Values estimated by a neural network

cubic Ru$_{7}$Sb$_{6}$Y$_{4}$ (space group Im$\bar{3}$m), neutral missing ruthenium atom, Ru-rich by ML-r2SCAN+rVV10 => energy of formation 0.67 eV
cubic AlCo$_{2}$Cr (space group Fm$\bar{3}$m), neutral missing aluminum atom, Al-rich by ML-r2SCAN meta-GGA => energy of formation 4.09 eV
monoclinic BMgRh (space group Cm), neutral missing magnesium atom, Mg-rich by ML-r2SCAN meta-GGA => energy of formation 1.69 eV
tetragonal GeLa$_{2}$NRu (space group P4/mmm), neutral missing nitrogen atom, N-rich by ML-r2SCAN meta-GGA => energy of formation 2.54 eV
monoclinic LaO$_{12}$Sc$_{4}$Y$_{3}$ (space group Pm), neutral missing oxygen atom, O-rich by ML-r2SCAN meta-GGA => energy of formation 6.92 eV
ScZnBi3SO6 (space group R-3), neutral O vacancy, O-rich by ML-r2SCAN+rVV10 => energy of formation 3.70 eV
monoclinic MnO$_{3}$Ti (space group Cc), neutral missing oxygen atom, O-rich by ML-r2SCAN+U => energy of formation 5.70 eV
orthorhombic Tm2SnS5 (space group #44), neutral V_Tm center, Tm-rich regime by ML-r2SCAN meta-GGA => energy of formation 8.82 eV
monoclinic Er$_{3}$NdS$_{6}$ (space group P2$_{1}$/m), neutral missing sulfur atom, S-rich by ML-HSE06 hybrid DFT => energy of formation 3.63 eV
orthorhombic ordered Ba$_{1.5}$Ca$_{0.5}$MgAs$_{2}$ (space group Ibam), neutral missing arsenic atom, As-rich by ML-r2SCAN meta-GGA => energy of formation 3.71 eV
orthorhombic O$_{10}$Sn$_{3}$Ti$_{2}$ (space group Cmmm), neutral missing oxygen atom, O-rich by ML-B3LYP => energy of formation 4.07 eV
hexagonal CrInS$_{2}$ (space group P6$_{3}$/mmc), neutral missing indium atom, In-rich by ML-r2SCAN meta-GGA => energy of formation 0.48 eV
monoclinic MgO$_{6}$V$_{2}$ (space group C2/m), neutral missing vanadium atom, V-rich by ML-r2SCAN meta-GGA => energy of formation 11.78 eV
Ca3YSi4 (space group Pmm2), neutral Si vacancy, Si-rich by ML-r2SCAN meta-GGA => energy of formation 1.85 eV
trigonal MgS (space group P$\bar{3}$1c), neutral missing sulfur atom, S-rich by ML-HSE06 hybrid DFT => energy of formation 4.67 eV
orthorhombic Bi$_{2}$CsCuSe$_{4}$ (space group Cmc2$_{1}$), neutral missing selenium atom, Se-rich by ML-r2SCAN+rVV10 => energy of formation 1.94 eV